Values estimated by a neural network for real and hypothetical materials

Calculations on Bi-site Te in monoclinic BiScS₃ (P2₁/m) with ML-r2SCAN+rVV10 with HSE06 band edges (remark: further charges may be stable) yield a trap level E_t − E_v (+/0) of 1.20 eV.

Calculations on CaS2O6 (P1) (at 300 K) with ML-DFT (r2SCAN) yield a lattice thermal conductivity κ_pure of isotopically pure material of 1.03 W/mK.

Calculations on the (100) surface of monoclinic FeGeS (P2₁/c) with ML-DFT (r2SCAN) yield a surface energy of 1.10 J/m2.

Calculations on rhombohedral RbSmO₂ (0001) on top of cubic Li₂AgSb (110) with ML-r2SCAN+rVV10 (remark: this method failed a lab check) yield an interface separation energy of 0.26 J/m2.

Calculations on AlHfYOx glass (Al:Hf:Y = 46:41:13) with ML-r2SCAN+rVV10 (remark: a learned potential made the glass) yield an E-modulus of 145 GPa.

Calculations on BTiLaOx glass (B:Ti:La = 59:28:13) with ML-r2SCAN+rVV10 (remark: a learned potential made the glass) yield a mass per unit volume of 3.41 g/cm3.

With ML-DFT (PBEsol), we obtain for orthorhombic Sc₄MoN₅ (Cmcm) a room-temperature resistivity of 55 uOhm cm.

Calculations on Ba3Sc2O6 (I4/mmm) with ML-hybrid DFT (HSE06) (remark: without LO-TO splitting) yield a top zone-centre optical mode of 627 cm-1.

With ML-r2SCAN with HSE06 band edges, we obtain for a TiS contact on c-BN (001) (remark: this method failed a lab check) an n-type barrier height of 3.22 eV.

Calculations on the Ca₀.₅Pb₀.₅TiO₃/AgTa₀.₅Sb₀.₅O₃ heterojunction, (001) orientation, at the in-plane lattice constant of AgSbO₃ with an ML model of a dielectric-dependent hybrid + SOC (remark: this method failed a lab check) yield a band offset CBM(AgTa₀.₅Sb₀.₅O₃) − CBM(Ca₀.₅Pb₀.₅TiO₃) of 0.39 eV.

Calculations on Si-Al-O-N glass (cation ratio Si:Al = 98:2, N/(N+O) = 0.37) with an ML model of a learned potential yield a density (d) of 2.60 g/cm3.

Calculations on the (011) surface of orthorhombic Gd₁₁YAl₂₀O₄₈ (F222) (from the bulk band edges) with ML-hybrid DFT (HSE06) yield an ionisation energy of 7.76 eV.

Calculations on the (010) surface of orthorhombic CuCoRuO₆ (Pna2₁) with ML-DFT (r2SCAN) yield a r²SCAN adsorption energy of F of 1.08 eV.

With ML-r2SCAN+rVV10, we obtain for MoN (0001) covered by CoAl (110) (remark: this method failed a lab check) a work of interfacial separation per unit area of 3.42 J/m2.

Calculations on SiBHfOx glass (Si:B:Hf = 64:24:12) with ML-r2SCAN+rVV10 (remark: a learned potential made the glass) yield a mass per unit volume of 2.86 g/cm3.

Calculations on Lu₂MnS₄ thiospinel with ML-hybrid DFT (HSE06) yield a predicted bandgap energy of 2.64 eV.

With ML-DFT (r2SCAN), we obtain for tetragonal ThPt₂Fe₄ (P4₂/mnm) a predicted bandgap energy of 0.00 eV.

With ML-r2SCAN+rVV10, we obtain for tetragonal GeO₂ (100) on top of tetragonal Sr₂Nb₅O₉ (001) (remark: this method failed a lab check) an interface separation energy of 1.58 J/m2.

With ML-r2SCAN+U, we obtain for hexagonal FeSc₂AlO₆ (P-6m2) a shear elastic modulus of 92 GPa.

With ML-r2SCAN+rVV10 with HSE06 band edges, we obtain for BaF₂ (111) covered by Zn (0001) an n-type barrier height of 3.26 eV.

With ML-r2SCAN+rVV10, we obtain for amorphous C41H50Si9 at 2.072 g/cm³ (remark: a learned potential made the glass) an energy of formation of 0.07 eV per atom.

Calculations on tetragonal TaO₂ (100)/hexagonal YCuO₂ (10-10) with ML-r2SCAN+rVV10 with HSE06 band edges (remark: this method failed a lab check) yield an n-type barrier height of 1.54 eV.

With ML-DFT (r2SCAN), we obtain for cubic TiCrIrGa (F-43m) a plasma frequency ω_p of 2.34 eV.

Calculations on tetragonal La₄MgBrN₂ (P4/nmm) with ML-r2SCAN+rVV10 yield an enthalpy of formation of -1.23 eV per atom.